Estimates, from a fitted model

Columns: ML-estimated elastic modulus [GPa]; ML-estimated enthalpy of formation from the elements [eV/atom]; ML-estimated highest phonon frequency [meV]; ML-estimated Debye temperature [K]
CaTi4Ni0.6Cu2.4O12 (Im-3) = 263 -2.62 95 636
Pr2Cu12.99Cr4.01C0.71 (praseodymium copper chromium carbide) = 121 -0.01 44 289
Si2Lu2Fe2C = 202 -0.67 74 369
Pd-Ga compound PdGa2 = 74 -0.51 25 247
Zr2V2NO3 = 246 -2.46 82 501
Y3GaC3 (Pmma) = 135 -0.56 100 398
Ti0.89V0.11C (titanium vanadium carbide) = 464 -0.93 86 912
SiZrTaNbO4 = 249 -2.56 90 472
Nb-Fe-Mo compound NbFe3Mo2 = 269 -0.07 41 426
Cr6O (chromium oxide) (R-3m) = 258 -0.36 63 521
Nb2.7Rh5.3O0.02 = 300 -0.43 34 391
Ag13Ge (silver germanide) = 81 0.02 21 207
Ti0.26V0.74C (titanium vanadium carbide) = 474 -0.66 89 947
LaZrGe3 (lanthanum zirconium germanide) = 146 -0.84 34 325
Ti0.54Ta0.22V0.24C0.3N0.7 = 426 -1.34 89 686
Ni-Cu compound Ni0.2Cu0.8 = 153 0.00 33 361